monolayer Sb2Te3 supported on W(100) | ML-r²SCAN+rVV10 | unrelaxed work of separation 4.44 J/m²
monolayer α-In2Se3 (octahedral In down) supported on Ni(100) | ML-r²SCAN+rVV10 | unrelaxed work of separation 4.27 J/m²
monolayer InSe on ZrTe2 | ML-r²SCAN+rVV10 | unrelaxed work of separation 0.26 J/m²
monolayer MoSSe (Se side down) supported on NbS2 | ML-r²SCAN+rVV10 | unrelaxed work of separation 0.36 J/m²
monolayer WSi2N4 supported on HfN(100) | ML-r²SCAN+rVV10 | unrelaxed work of separation 0.70 J/m²
monolayer PtTe2 supported on Au(110) | ML-r²SCAN+rVV10 | unrelaxed work of separation 1.11 J/m²
monolayer ZrNCl supported on graphite | ML-r²SCAN+rVV10 | unrelaxed work of separation 0.29 J/m²
monolayer PbI2 on In(001) | ML-r²SCAN+rVV10 | unrelaxed work of separation 0.24 J/m²
monolayer MoS2 supported on Tl(10-10) | ML-r²SCAN+rVV10 | unrelaxed work of separation 0.45 J/m²
monolayer SnSe supported on Y(0001) | ML-r²SCAN+rVV10 | unrelaxed work of separation 3.91 J/m²
monolayer PdSe2 supported on Ag(110) | ML-r²SCAN+rVV10 | unrelaxed work of separation 1.00 J/m²
monolayer PdS2 supported on W(100) | ML-r²SCAN+rVV10 | unrelaxed work of separation 6.25 J/m²
monolayer antimonene supported on Cu(111) | ML-r²SCAN+rVV10 | unrelaxed work of separation 1.23 J/m²
monolayer SnO supported on Nb(110) | ML-r²SCAN+rVV10 | unrelaxed work of separation 1.57 J/m²
monolayer α-In2Se3 (octahedral In down) on Mg(0001) | ML-r²SCAN+rVV10 | unrelaxed work of separation 3.43 J/m²
monolayer ZrS2 on Au(100) | ML-r²SCAN+rVV10 | unrelaxed work of separation 0.73 J/m²
monolayer arsenene supported on Ag(111) | ML-r²SCAN+rVV10 | unrelaxed work of separation 0.83 J/m²
monolayer HfS2 supported on Rh(100) | ML-r²SCAN+rVV10 | unrelaxed work of separation 2.02 J/m²
monolayer ZrSe3 on Mg(10-10) | ML-r²SCAN+rVV10 | unrelaxed work of separation 1.61 J/m²
monolayer MoS2 supported on ZrSiSe | ML-r²SCAN+rVV10 | unrelaxed work of separation 0.29 J/m²
monolayer BiOCl supported on Cu(100) | ML-r²SCAN+rVV10 | unrelaxed work of separation 0.47 J/m²
monolayer PtTe2 supported on ZrSiSe | ML-r²SCAN+rVV10 | unrelaxed work of separation 0.32 J/m²
monolayer ZrS2 on Nb(110) | ML-r²SCAN+rVV10 | unrelaxed work of separation 2.94 J/m²
monolayer PdS2 supported on ZrSiSe | ML-r²SCAN+rVV10 | unrelaxed work of separation 0.28 J/m²